Crystal	Symmetry	Case	Method	Remark	Result
Ir5ZnIn2N2	P4/mbm	In and Zn on each other's sites, charge: 0	ML-r2SCAN meta-GGA	-	antisite pair formation energy (nearby sites) 0.09 eV
Zn(NH2)F	#107	-	ML-r2SCAN meta-GGA	-	formation energy from the elements -0.99 eV/atom
Ca6Zn6Ga2Ni17Sb	C2/m	-	ML-r2SCAN meta-GGA	-	plasma energy 2.80 eV
Be3Zn2Cd3S8	R3m	-	ML-r2SCAN meta-GGA	without LO-TO splitting	highest phonon wavenumber at q = 0 (without LO–TO splitting) 576 cm^-1
Hf4Mg3GaPd10 intermetallic	#2	-	ML-r2SCAN meta-GGA	-	predicted electronic band gap 0.00 eV
Li2SrMnO4 (lithium strontium manganese oxide)	#121	-	ML-r2SCAN+U	-	electron band mass 3.6 m_0
amorphous Zr0.85La0.15O0.77N0.77	-	-	ML-r2SCAN+rVV10	a learned potential made the glass	mass per unit volume 5.66 g cm⁻³
V2GaAl2 intermetallic	#15	-	ML-r2SCAN meta-GGA	-	modulus of rigidity (G) 78 GPa